BeAs (I-4m2) by ML-r2SCAN meta-GGA (remark: without LO-TO splitting) -> top optical phonon 546 cm-1
triclinic FrNaFe2CuNiF12 (P-1) by ML-r2SCAN+U (remark: without LO-TO splitting) -> top optical phonon 581 cm-1
orthorhombic Ba2TiCrCu3O8 (Pmn2_1) by ML-r2SCAN+U (remark: without LO-TO splitting) -> top optical phonon 799 cm-1
tetragonal GaTiAsO6 (P4_2nm) by ML-r2SCAN meta-GGA (remark: without LO-TO splitting) -> top optical phonon 820 cm-1
orthorhombic SiOS (Ima2) by ML-r2SCAN+rVV10 (remark: without LO-TO splitting) -> top optical phonon 1015 cm-1
tetragonal Sr19O18(O2) (P4/nnc) by ML-r2SCAN meta-GGA (remark: without LO-TO splitting) -> top optical phonon 531 cm-1
monoclinic AlIn3Ge4Se12 (Cc) by ML-r2SCAN meta-GGA (remark: without LO-TO splitting) -> top optical phonon 337 cm-1
trigonal Ca3Mg2Cu2P4 (P-3m1) by ML-r2SCAN meta-GGA (remark: without LO-TO splitting) -> top optical phonon 360 cm-1
orthorhombic Ni2FeTi3(PO4)6 (Pmm2) by ML-r2SCAN meta-GGA (remark: without LO-TO splitting) -> top optical phonon 1215 cm-1
orthorhombic ZrGe2O6 (Pbcn) by ML-r2SCAN meta-GGA (remark: without LO-TO splitting) -> top optical phonon 831 cm-1
CuFeBr4 (P-42c) by ML-r2SCAN meta-GGA (remark: without LO-TO splitting) -> top optical phonon 274 cm-1
orthorhombic Ba8Fe12Ge2Se27 (Cmc2_1) by ML-r2SCAN meta-GGA (remark: without LO-TO splitting) -> top optical phonon 320 cm-1
Ca5Ge3O11 (P-1) by ML-r2SCANh (remark: without LO-TO splitting) -> top optical phonon 853 cm-1
trigonal RbTlB2Cl8 (P-3) by ML-r2SCAN+rVV10 (remark: without LO-TO splitting) -> top optical phonon 734 cm-1
monoclinic Zn2Sn(OH)6·2H2O (P2_1/c) by ML-r2SCAN+rVV10 (remark: without LO-TO splitting) -> top optical phonon 3775 cm-1
triclinic Th2V2Fe23O41 (P1) by ML-r2SCAN+U+rVV10 (remark: without LO-TO splitting) -> top optical phonon 718 cm-1
tetragonal LiSrYH4F2 (I4mm) by ML-r2SCAN meta-GGA (remark: without LO-TO splitting) -> top optical phonon 1158 cm-1
monoclinic Zn5Te3Se2 (C2) by ML-r2SCAN meta-GGA (remark: without LO-TO splitting) -> top optical phonon 212 cm-1
MnMo2Se2S2 (F-43m) by ML-r2SCAN meta-GGA (remark: without LO-TO splitting) -> top optical phonon 396 cm-1
monoclinic Cd2Zn2Te3S (C2) by ML-r2SCAN+rVV10 (remark: without LO-TO splitting) -> top optical phonon 284 cm-1
Al3PaO6 (P1) by ML-r2SCAN meta-GGA (remark: without LO-TO splitting) -> top optical phonon 793 cm-1
Fe5Co3P3O17 (F-43m) by ML-r2SCAN+rVV10 (remark: without LO-TO splitting) -> top optical phonon 1026 cm-1
monoclinic GaCl3 (P2_1/c) by ML-r2SCAN+rVV10 (remark: without LO-TO splitting) -> top optical phonon 420 cm-1
tetragonal HgAl2Se4 (I-4) by ML-r2SCAN+rVV10 (remark: without LO-TO splitting) -> top optical phonon 386 cm-1
Ba3SrV2Cr2O13 (P3) by ML-r2SCAN+U (remark: without LO-TO splitting) -> top optical phonon 830 cm-1
MgCdSiS4 (Ama2) by ML-r2SCAN+rVV10 (remark: without LO-TO splitting) -> top optical phonon 543 cm-1
orthorhombic TmGa3O6 (Pna2_1) by ML-PBE0 (remark: without LO-TO splitting) -> top optical phonon 783 cm-1
orthorhombic Al2Pt3Au3 (Immm) by ML-r2SCAN meta-GGA (remark: without LO-TO splitting) -> top optical phonon 313 cm-1
tetragonal Hf7Mg9CuPb7O38 (I4_1/a) by ML-r2SCANh (remark: without LO-TO splitting) -> top optical phonon 722 cm-1
trigonal Cu6Si2Se4O3 (P3m1) by ML-r2SCAN+rVV10 (remark: without LO-TO splitting) -> top optical phonon 939 cm-1
K2Li3GaO4 (Ibam) by ML-r2SCAN meta-GGA (remark: without LO-TO splitting) -> top optical phonon 681 cm-1
monoclinic SrMgTeO5 (C2/c) by ML-r2SCAN meta-GGA (remark: without LO-TO splitting) -> top optical phonon 786 cm-1